Estimates for ideal, clean interfaces

Within ML-r2SCAN+rVV10, a Fd-3m PrPt2 (110)/I-4 Zr3Te (110) junction is found to have a work of interfacial separation of 4.2 J/m2.
Within ML-r2SCAN+rVV10, a P63/mmc La (0001)/Pnma YScO3 (100) junction (remark: this method failed a lab check: work of separation) is found to have a work of interfacial separation of 1.6 J/m2.
Within ML-r2SCAN+rVV10, P4/mmm PdHg(110) on P63/mmc Be(0001) is found to have a work of interfacial separation of 2.5 J/m2.
P4/mbm Nb3B2(110) on I41/amd Mo2N(001) was studied in ML-r2SCAN+rVV10, where its work of interfacial separation equals 4.2 J/m2.
a Fm-3m LaH2 (111)/P-3c1 Mg4Ta2O9 (0001) junction was studied in ML-r2SCAN+rVV10 (remark: this method failed a lab check: work of separation), where its work of interfacial separation equals 0.7 J/m2.
Pnma MoGe2(101) on F-43m TiNiSn(110) was studied in ML-r2SCAN+rVV10 (remark: this method failed a lab check: work of separation), where its work of interfacial separation equals 2.8 J/m2.
Within ML-r2SCAN+rVV10, a Pm-3m ThRh3 (100)/Pm-3m BaSnO3 (100) junction (remark: this method failed a lab check: work of separation) is found to have a work of interfacial separation of 3.2 J/m2.
a Fm-3m Pd (111)/Im-3m K (110) junction was studied in ML-r2SCAN+rVV10, where its work of interfacial separation equals 1.5 J/m2.